Estimates from a network trained on simulations for materials that may not exist (not calculations)

ML-DFT (r2SCAN) run on crystalline Ni3Pt on an Al2O3 substrate, with 7 interfacial O atoms per nm² (remark: a learned potential made the glass) finished: work per unit area to separate the interface without relaxation = 1.8 J/m^2
ML-DFT (r2SCAN) run on crystalline Ta3Ni on amorphous HfO2 (remark: a learned potential made the glass) finished: work per unit area to separate the interface without relaxation = 3.5 J/m^2
ML-DFT (r2SCAN) run on crystalline W3YN4 on a ZrO2 substrate, with 2 interfacial O atoms per nm² (remark: a learned potential made the glass) finished: work per unit area to separate the interface without relaxation = 3.7 J/m^2
ML-DFT (r2SCAN) run on crystalline HfZrN2 on a SiO2 substrate (remark: a learned potential made the glass) finished: work per unit area to separate the interface without relaxation = 0.8 J/m^2